Estimates, from a fitted model

For each compound: ML-estimated fundamental band gap [eV]; ML-estimated Young's modulus [gigapascals]; ML-estimated volume modulus [gigapascals]; ML-estimated average volume per atom [Å^3]
LuZnAsO | 1.79 110 96 16.74
RbGaP3HO10 [C2] | 6.52 67 37.9 13.31
Cu2ZnSn0.05Ge0.95S4 | 2.08 90 83 18.83
Cs2SnF6 (cesium hexafluorostannate) | 7.80 24 18.5 19.76
VBiS2O8 | 2.27 74 43.4 12.97
SrNb0.75Ta1.25V2O11 | 2.29 90 65 14.97
Ag3SbSe4 | 0.71 31 38.7 26.0
VNO | 1.30 160 119 11.26
LaEuS3 | 1.51 80 76 23.9
Zn4CdGaInTe8 | 1.62 49 37.9 30.1
Co0.1Mn0.9O [Fm-3m] | 3.56 140 148 11.06
Co0.23Ni0.77TiO3 | 2.32 220 187 10.17
Cs4Fe2O5 | 2.57 40 38.4 21.9
Mg0.95Cd0.05CuAs [Pnma] | 0.88 90 74 16.64
Hf2SrFeN6 | 1.22 180 147 12.97
Sn0.9Sb0.1S2 | 2.02 46 28.8 23.4
Y3Al4FeO12 | 3.17 270 194 10.56
Cu0.03Ga1.97S2.95 | 2.85 65 48.6 21.5
RbGd0.92Tb0.08S2 | 3.73 65 44.9 27.8
La2CdPtO6 | 2.17 130 157 13.57
NaSi2P3 [C2/c] | 1.94 66 50 20.6
ScSbS3 | 1.48 53 38.3 22.8
SrFInS2 | 2.41 77 60 20.8
Ga0.64In0.36N | 2.14 220 166 12.79